Estimated by a model fitted to DFT

surrogate r2SCAN+rVV10 run on P-6m2 ZrTe(11-20) on Fm-3m PbSe(111) (remark: this method failed a lab check: work of separation) finished: interfacial work of separation = 1.08 J/m²